# Neural-network predictions (not calculations)

ML-DFT (r2SCAN) run on rhombohedral Ni₂BeLuCaSr in #166 finished: intrinsic resistivity at 300 K = 21.9 uOhm cm